Estimated by a model fitted to DFT

We ran surrogate DFT-HSE06 on the Nb-S pair (Nb_Zr–S_O) in monoclinic zirconium oxide (space group P2₁/c) (remark: shallow levels aren't counted) and found that its (1−/0) CTL above the VBM is 4.28 eV.

We ran estimated DFT-HSE06 on the W-H pair (W_Hf–Hᵢ) in ferroelectric orthorhombic hafnium dioxide (remark: shallow levels aren't counted) and found that its (1−/0) CTL above the VBM is 4.15 eV.

We ran ML-DFT-HSE06 on C on Al's site next to Mn on Al's site in alpha-Al2O3 (space group R-3c) (remark: shallow levels aren't counted) and found that its (2+/3+) CTL above the VBM is 0.69 eV.

We ran ML-predicted DFT-HSE06 on Cl on N's site next to Ge on Al's site in wurtzite AlN (space group P63mc) (remark: shallow levels aren't counted) and found that its (1+/3+) CTL above the VBM is 2.91 eV.

We ran surrogate DFT-HSE06 on the Mg-Mn pair (Mg_Si–Mnᵢ) in 4H-silicon carbide (remark: shallow levels aren't counted) and found that its (1−/0) CTL above the VBM is 1.97 eV.

When the B-Y pair (B_Si–Y_Si) in alpha-quartz silicon dioxide is calculated with estimated DFT-HSE06 (remark: shallow levels aren't counted), the (1−/0) CTL above the VBM is 2.24 eV.